* cobalt-tungsten-boron glass (52 at.% Co, 7 at.% W and 41 at.% B): ML-r2SCAN (remark: a learned potential made the glass; the modulus is about 15% above a fully relaxed glass's) Young's modulus 233 GPa
* amorphous Zr43Si31Ti26 oxide: ML-r²SCAN+rVV10 (remark: a learned potential made the glass) Young's modulus 104 GPa
* amorphous As9Sn4Te87: ML-r²SCAN+rVV10 (remark: a learned potential made the glass) Young's modulus 19.8 GPa
* non-crystalline nickel-cobalt-tantalum (65 at.% Ni, 29 at.% Co and 6 at.% Ta): ML-r2SCAN (remark: a learned potential made the glass; the modulus is about 15% above a fully relaxed glass's) Young's modulus 144 GPa
* amorphous Fe79Co12B9: ML-r2SCAN (remark: a learned potential made the glass; the modulus is about 15% above a fully relaxed glass's) Young's modulus 155 GPa
* amorphous C55Si45 at 2.086 g/cm³: ML-r²SCAN+rVV10 (remark: a learned potential made the glass) Young's modulus 154 GPa
* amorphous Al69Zr31 oxynitride with 50% N: ML-r²SCAN+rVV10 (remark: a learned potential made the glass) Young's modulus 170 GPa
* non-crystalline copper-indium (64 at.% Cu and 36 at.% In): ML-r2SCAN (remark: a learned potential made the glass; the modulus is about 15% above a fully relaxed glass's) Young's modulus 67 GPa
* tungsten-scandium-hydrogen glass (88 at.% W, 7 at.% Sc and 5 at.% H, density 2.909 g/cm³): ML-r²SCAN+rVV10 (remark: a learned potential made the glass) Young's modulus 331 GPa
* Si:H glass (51 at.% Si and 49 at.% H, density 1.643 g/cm³): ML-r²SCAN+rVV10 (remark: a learned potential made the glass) Young's modulus 37.9 GPa
* Hf19Al11.3Zr4.9O64.8 glass: ML-r²SCAN+rVV10 (remark: a learned potential made the glass) Young's modulus 152 GPa
* Y23.7W7.8Si2.5Li1.4O64.6 glass: ML-r²SCAN+rVV10 (remark: a learned potential made the glass) Young's modulus 91 GPa
* amorphous La48Al26Sr26 oxide: ML-r²SCAN+rVV10 (remark: a learned potential made the glass) Young's modulus 74 GPa
* cobalt-silicon-phosphorus glass (58 at.% Co, 11 at.% Si and 31 at.% P): ML-r2SCAN (remark: a learned potential made the glass; the modulus is about 15% above a fully relaxed glass's) Young's modulus 179 GPa
* amorphous Sb30Ge12Te46S12: ML-r²SCAN+rVV10 (remark: a learned potential made the glass) Young's modulus 21.4 GPa
* Ta27.6Te1.1O71.3 glass: ML-r²SCAN+rVV10 (remark: a learned potential made the glass) Young's modulus 90 GPa
* Al16.1Si15.4Y6O59.3N3.1 glass: ML-r²SCAN+rVV10 (remark: a learned potential made the glass) Young's modulus 107 GPa
* Zr26.2W4.2Si1.6O68.1 glass: ML-r²SCAN+rVV10 (remark: a learned potential made the glass) Young's modulus 115 GPa
* Ta20.9Sc10.8O68.4 glass: ML-r²SCAN+rVV10 (remark: a learned potential made the glass) Young's modulus 105 GPa
* amorphous Bi69Mo25Mg6 oxide: ML-r²SCAN+rVV10 (remark: a learned potential made the glass) Young's modulus 45.4 GPa
* Si38.3Zr1.6O21.1N39.1 glass: ML-r²SCAN+rVV10 (remark: a learned potential made the glass) Young's modulus 193 GPa
* amorphous Ga32Ag63Ge5: ML-r²SCAN+rVV10 (remark: a learned potential made the glass) Young's modulus 60 GPa
* Si15.7La14.3Nb4.9O65.1 glass: ML-r²SCAN+rVV10 (remark: a learned potential made the glass) Young's modulus 74 GPa
* amorphous Si72Co21K7 oxynitride with 15% N: ML-r²SCAN+rVV10 (remark: a learned potential made the glass) Young's modulus 75 GPa
* Zn25.2Lu19.8O55 glass: ML-r²SCAN+rVV10 (remark: a learned potential made the glass) Young's modulus 98 GPa
* amorphous Sb41In7Se44S8: ML-r²SCAN+rVV10 (remark: a learned potential made the glass) Young's modulus 23.4 GPa
* arsenic-tellurium-selenium-sulfur glass (10 at.% As, 19 at.% Te, 6 at.% Se and 65 at.% S): ML-r²SCAN+rVV10 (remark: a learned potential made the glass) Young's modulus 13.3 GPa
* amorphous Zr47Al36Hf17 oxide: ML-r²SCAN+rVV10 (remark: a learned potential made the glass) Young's modulus 146 GPa
* gallium-germanium-tellurium glass (5 at.% Ga, 47 at.% Ge and 48 at.% Te): ML-r²SCAN+rVV10 (remark: a learned potential made the glass) Young's modulus 31.9 GPa
* non-crystalline cobalt-iron-boron (53 at.% Co, 31 at.% Fe and 16 at.% B): ML-r2SCAN (remark: a learned potential made the glass; the modulus is about 15% above a fully relaxed glass's) Young's modulus 171 GPa
* amorphous W37Fe43Nb13Ge7: ML-r2SCAN (remark: a learned potential made the glass; the modulus is about 15% above a fully relaxed glass's) Young's modulus 165 GPa
* amorphous In59Ge20Sn12W9 oxide: ML-r²SCAN+rVV10 (remark: a learned potential made the glass) Young's modulus 96 GPa